These calculated values have been blurred a little, so none is exact

compound & symmetry & system & functional & remark & result \\
\hline
rutile titania & P4$_2$/mnm, tetragonal & ($\mathrm{Ga_{Ti}}$–$\mathrm{Ga_{Ti}}$) defect complex & approximate HSE06 & sensitive to the host's soft mode; Ga_Ti–Ga_Ti can rearrange into a lower defect & association energy for ($\mathrm{Ga_{Ti}}$-$\mathrm{Ga_{Ti}}$) (q = 0) from $\mathrm{Ga_{Ti}}$ (q = 0) + $\mathrm{Ga_{Ti}}$ (q = 0) (positive means attraction) -0.31 eV \\
A-lanthanum(III) oxide & - & ($\mathrm{Vac_{O}}$–$\mathrm{Vac_{O}}$) defect complex & approximate HSE06 & a level of v_O(-1) may be missing & association energy for ($\mathrm{Vac_{O}}$-$\mathrm{Vac_{O}}$) (q = -1) from $\mathrm{Vac_{O}}$ (q = -1) + $\mathrm{Vac_{O}}$ (q = 0) (positive means attraction) -0.43 eV \\
θ-aluminium oxide & - & potassium diffusing interstitially, +1 charge state & approximate r2SCAN & - & migration barrier E$_m$ in the [0 1 0] direction 0.93 eV \\
baddeleyite-type hafnium dioxide & - & $\mathrm{Y_{Hf}}$ defect & approximate HSE06 & - & acceptor ionization energy (0/-1) 0.7 eV \\